A machine-learned model estimated all of the following values to approximate the stated functional; they are not calculations or measurements. Some random noise has been added.

Density functional theory with ML-predicted HSE puts the binding energy for neutral pair from neutral constituents (positive = bound) for Si on Zr's site next to interstitial H in monoclinic ZrO2 (P21/c) at about 1.4 eV.
In this work, the binding energy of the complex (neutral pair from neutral constituents, positive = bound) for a complex of vanadium at an interstitial site and Mo-site Ba in 2H-moly disulfide (P6_3/mmc) at the ML-predicted HSE level is 2.56 eV.
As for As_Si-Cᵢ in zinc blende Si₀.₅Ge₀.₅ (alloy with ordered site occupancy), the E_b (isolated defects minus complex) for neutral defects with ML-predicted HSE comes out at about 0.96 eV.
At the ML-predicted r2SCAN+rVV10 level, the relaxed interfacial work of separation for thallium (0001) bonded to Ti-ended 211 MAX-type Ti2AlC (0001) with 6.9 atoms/nm² of Cl in between (remark: this method has passed no lab check, and failed one on pairs that react) is 0.4 J/m².
Method: ML-predicted r²SCAN; property: segregation energy (minimum dopant energy over interface sites minus its energy within the semiconductor); structure: interstitial Ti at the interface of SiGe (110) with an overlayer of zirconium digermanide (C49) (remark: an idealized interface); value: -1.9 eV.
For the platinum (111)/rutile-type iridium oxide (110) boundary decorated with P at 0.83 monolayer coverage (remark: not checked against measurements), the work of separation expected from ML-predicted r²SCAN is 2.0 J/m².
